{"formula": "hexagonal TaB2(10-12)/tetragonal SrMoO4(001)", "xc": "ML-r²SCAN+rVV10 with HSE06 band edges", "remark": "this method failed a lab check", "barrier height ΦBn [eV]": 0.63}
{"formula": "rhombohedral PdCoO2(01-12)/cubic GaP(110)", "xc": "ML-r²SCAN+rVV10 with HSE06 band edges", "remark": "this method failed a lab check", "barrier height ΦBn [eV]": 1.20}
{"formula": "Pnma TiSi(001) on F-43m GaP(110), fit 2", "xc": "ML-r²SCAN+rVV10 with HSE06 band edges", "remark": "this method failed a lab check", "barrier height ΦBn [eV]": 1.20}
{"formula": "L10 NbIr(100)/cubic CsAu(110)", "xc": "ML-r²SCAN+rVV10 with HSE06 band edges", "remark": "this method failed a lab check", "barrier height ΦBn [eV]": -0.04}
{"formula": "cubic NiMnSb(110)/rhombohedral GaF3(10-14)", "xc": "ML-r²SCAN+rVV10 with HSE06 band edges", "remark": "this method failed a lab check", "barrier height ΦBn [eV]": 1.78}
{"formula": "fcc Au(111)/rhombohedral BiFeO3(11-20)", "xc": "ML-r²SCAN+rVV10 with HSE06 band edges", "remark": "this method failed a lab check", "barrier height ΦBn [eV]": 1.30}
{"formula": "trigonal Ti6O(0001)/cubic CaTe(100)", "xc": "ML-r²SCAN+rVV10 with HSE06 band edges", "remark": "this method failed a lab check", "barrier height ΦBn [eV]": 0.06}
{"formula": "fcc Cu(111)/tetragonal FeGa3(101), coincidence cell 2", "xc": "ML-r²SCAN+rVV10 with HSE06 band edges", "remark": "this method failed a lab check", "barrier height ΦBn [eV]": 0.41}
{"formula": "orthorhombic Zr3AlN(010)/orthorhombic GeSe(100)", "xc": "ML-r²SCAN+rVV10 with HSE06 band edges", "remark": "this method failed a lab check", "barrier height ΦBn [eV]": 0.29}
{"formula": "P-31c Ti3O(0001) on Fd-3m Ge(100)", "xc": "ML-r²SCAN+rVV10 with HSE06 band edges", "remark": "this method failed a lab check", "barrier height ΦBn [eV]": 0.59}
{"formula": "monoclinic CuAl(11-2)/orthorhombic AlInN2(010) [wurtzite (10-10)]", "xc": "ML-r²SCAN+rVV10 with HSE06 band edges", "remark": "this method failed a lab check", "barrier height ΦBn [eV]": 0.61}
{"formula": "fcc Ag(111)/cubic NaF(100), coincidence cell 2", "xc": "ML-r²SCAN+rVV10 with HSE06 band edges", "remark": "this method failed a lab check", "barrier height ΦBn [eV]": 4.04}
{"formula": "fcc Pb(100)/rhombohedral CaSnF6(01-12)", "xc": "ML-r²SCAN+rVV10 with HSE06 band edges", "remark": "this method failed a lab check", "barrier height ΦBn [eV]": 0.64}
{"formula": "hexagonal TaB2(0001)/tetragonal CaHI(001)", "xc": "ML-r²SCAN+rVV10 with HSE06 band edges", "remark": "this method failed a lab check", "barrier height ΦBn [eV]": 1.23}
{"formula": "hexagonal Nd(0001)/cubic K2Pt(111)", "xc": "ML-r²SCAN+rVV10 with HSE06 band edges", "remark": "this method failed a lab check; 4f levels left out", "barrier height ΦBn [eV]": 0.05}
{"formula": "trigonal SiTe2(10-10)/orthorhombic Sb2Se3(101)", "xc": "ML-r²SCAN+rVV10 with HSE06 band edges", "remark": "this method failed a lab check", "barrier height ΦBn [eV]": 0.43}
{"formula": "cubic LaTe(100)/orthorhombic Ba2PdF6(100)", "xc": "ML-r²SCAN+rVV10 with HSE06 band edges", "remark": "this method failed a lab check", "barrier height ΦBn [eV]": 0.91}
{"formula": "I4/m Ti5Se4(100) on Ia-3 In2O3(110)", "xc": "ML-r²SCAN+rVV10 with HSE06 band edges", "remark": "this method failed a lab check", "barrier height ΦBn [eV]": -0.41}
{"formula": "body-centered tetragonal In(101)/wurtz-stannite Cu2CdSiS4(010)", "xc": "ML-r²SCAN+rVV10 with HSE06 band edges", "remark": "this method failed a lab check", "barrier height ΦBn [eV]": 0.78}
{"formula": "P63/mmc V2AlC(0001) on F-43m InAs(100)", "xc": "ML-r²SCAN+rVV10 with HSE06 band edges", "remark": "this method failed a lab check", "barrier height ΦBn [eV]": -0.08}
{"formula": "fcc Al(111)/orthorhombic Si2N2O(010)", "xc": "ML-r²SCAN+rVV10 with HSE06 band edges", "remark": "this method failed a lab check", "barrier height ΦBn [eV]": 3.82}
{"formula": "hexagonal Zr5Ge3(10-10)/cubic SrTiO3(100)", "xc": "ML-r²SCAN+rVV10 with HSE06 band edges", "remark": "this method failed a lab check", "barrier height ΦBn [eV]": 0.16}
{"formula": "orthorhombic MoP2(021)/rhombohedral Sb2TeSe2(0001)", "xc": "ML-r²SCAN+rVV10 with HSE06 band edges", "remark": "this method failed a lab check", "barrier height ΦBn [eV]": -0.04}
{"formula": "trigonal SiTe2(0001)/cubic CdSe(110), coincidence cell 3", "xc": "ML-r²SCAN+rVV10 with HSE06 band edges", "remark": "this method failed a lab check", "barrier height ΦBn [eV]": 0.35}